A fitted model's guesses for real and hypothetical materials (not first-principles results):

We ran ML-r²SCAN on TaPd5Zn [No. 123] and found that its localized surface plasmon resonance quality factor −ε_1/ε_2 at 633 nm is 0.0. When Mg14AgIn [No. 123] is calculated with ML-r²SCAN, the localized surface plasmon resonance quality factor −ε_1/ε_2 at 633 nm is 3.0. We ran ML-r²SCAN on La5Y3Al3Ga11Pt [No. 111] and found that its localized surface plasmon resonance quality factor −ε_1/ε_2 at 633 nm is 0.1. When IPd3H2 [No. 65] is calculated with ML-r²SCAN, the localized surface plasmon resonance quality factor −ε_1/ε_2 at 633 nm is 0.1. We ran ML-r²SCAN on MgSi2Bi2Te4Pt13 [Cm] and found that its localized surface plasmon resonance quality factor −ε_1/ε_2 at 633 nm is 0.1. When NbPd12Al3 [No. 123] is calculated with ML-r²SCAN, the localized surface plasmon resonance quality factor −ε_1/ε_2 at 633 nm is 0.1. When Sc3MoC4 [No. 221] is calculated with ML-r²SCAN, the localized surface plasmon resonance quality factor −ε_1/ε_2 at 633 nm is 0.1. When LaV3Pd2 [No. 65] is calculated with ML-r²SCAN, the localized surface plasmon resonance quality factor −ε_1/ε_2 at 633 nm is 0.1. When Y3Mg9Rh4 [No. 119] is calculated with ML-r²SCAN, the localized surface plasmon resonance quality factor −ε_1/ε_2 at 633 nm is 0.4. We ran ML-r²SCAN on Mg4Pt2Ag [No. 139] and found that its localized surface plasmon resonance quality factor −ε_1/ε_2 at 633 nm is 1.3. When HfSr4 [I4/m] is calculated with ML-r²SCAN, the localized surface plasmon resonance quality factor −ε_1/ε_2 at 633 nm is 0.6. When La2Bi2Pd15Pt5 [No. 143] is calculated with ML-r²SCAN, the localized surface plasmon resonance quality factor −ε_1/ε_2 at 633 nm is 0.2. We ran ML-r²SCAN on ScO3 [No. 194] and found that its localized surface plasmon resonance quality factor −ε_1/ε_2 at 633 nm is 0.6. We ran ML-r²SCAN on Ba2CuZn3Ga4 [No. 115] and found that its localized surface plasmon resonance quality factor −ε_1/ε_2 at 633 nm is 0.4. When La3Ni2Ga3 [No. 63] is calculated with ML-r²SCAN, the localized surface plasmon resonance quality factor −ε_1/ε_2 at 633 nm is 0.1. We ran ML-r²SCAN on EuNiPd [No. 62] and found that its localized surface plasmon resonance quality factor −ε_1/ε_2 at 633 nm is 0.1. When La2CuNiO6 [No. 148] is calculated with ML-r²SCAN, the localized surface plasmon resonance quality factor −ε_1/ε_2 at 633 nm is 0.0. We ran ML-r²SCAN on Y2NiIrIn4 [Amm2] and found that its localized surface plasmon resonance quality factor −ε_1/ε_2 at 633 nm is 0.0. We ran ML-r²SCAN on Ca5Y [P4/mmm] and found that its localized surface plasmon resonance quality factor −ε_1/ε_2 at 633 nm is 1.6. We ran ML-r²SCAN on Sn5Ag [No. 189] and found that its localized surface plasmon resonance quality factor −ε_1/ε_2 at 633 nm is 1.3. When Zr6BeAu [No. 8] is calculated with ML-r²SCAN, the localized surface plasmon resonance quality factor −ε_1/ε_2 at 633 nm is 0.2. We ran ML-r²SCAN on YPd5Zr2 [No. 71] and found that its localized surface plasmon resonance quality factor −ε_1/ε_2 at 633 nm is 0.0. When Ti2Nb3Co3Ir10 [No. 8] is calculated with ML-r²SCAN, the localized surface plasmon resonance quality factor −ε_1/ε_2 at 633 nm is 0.0. When Ca2PdGa3 [P63/mmc] is calculated with ML-r²SCAN, the localized surface plasmon resonance quality factor −ε_1/ε_2 at 633 nm is 0.3.